# Predictions of a model fitted to DFT for possibly hypothetical materials (not calculations)

[ML-r2SCAN] Ti7ZnPt7O22 (R3): electron band mass = 3.1 mₑ
[ML-r2SCAN] SnTeS4 (#12): heat of formation = -0.21 eV/atom
[ML-r2SCAN+rVV10 with HSE06 band edges] 1L-HfS2/In(101) interface (remark: this method failed a lab check): n-SBH = 0.24 eV
[ML-HSE06] Hg2BeTe3 (Cmc21), Nb on Be's site (remark: further charges may be stable): (+1/0) thermodynamic transition level above the valence band edge = 0.71 eV
[ML-r2SCAN+rVV10 with HSE06 band edges] strontium zinc bismuth phosphide Sr2ZnBiP (#11), H_i defect (remark: further charges may be stable): (0/-1) thermodynamic transition level above the valence band edge = 0.12 eV
[ML-r2SCAN+rVV10] RuO2(101) (rutile type)/Ag(111) interface (remark: this method failed a lab check): reversible work per unit area to separate the interface into two free surfaces = 1.31 J m-2
[ML-r2SCAN] Sr in the Cu matrix (T = 450 K): segregation free energy at grain boundaries (ΔF_seg) = -1.99 eV
[ML-r2SCAN] amorphous Fe90Zr10 oxide (remark: a learned potential made the glass): DC dielectric constant = 16.6